Estimates, from a fitted model

Columns: ML-estimated formation enthalpy [eV/atom]; ML-estimated shear modulus [GPa]; ML-estimated Debye temperature θ_D [kelvin]; ML-estimated thermal conductivity [W/(m K)]
monoclinic Ga4BaO7 (C2/c, #15), -2.46 41 390 3.79
Cs4HF5, -2.70 9 160 0.63
IN, 0.57 6.3 120 2.59
NbSr7Ge2N9, -0.99 43 370 1.93
Nd4Si3S12, -1.70 27 290 1.09
Ag1.99Te0.4Se0.6, -0.12 14 150 0.256
Ti2CuO5, -2.68 67 540 3.76
TaSc, -0.01 45 260 25.4
EuP2C2O2, -1.24 17 260 3.42
Sn3Sr4, -0.69 20 200 0.91
BiS0.9Te0.1I, -0.39 12 130 0.65
AuPd2Y2, -0.89 33 220 20.2
ClSb3O8, -1.31 39 340 5.1
SiW3, -0.13 160 440 35.0
Ho3CrS3Br6, -1.92 15 170 0.83
AuCsSe2Br12, -0.49 5.6 110 0.412
NaLa3I10, -1.70 9 130 0.403
cubic CsH2IO (Pm-3m, #221), -1.28 5.6 130 0.82
Sr2NiO3, -2.44 62 440 3.50
CdHClO4, -0.65 14 260 1.31
MgYb2LiF9, -3.98 40 390 2.34
AlLi4S2NO8, -2.13 32 520 2.01
FeLu3O6, -3.33 73 400 5.1
Mg3Sc5, -0.11 29 370 17.1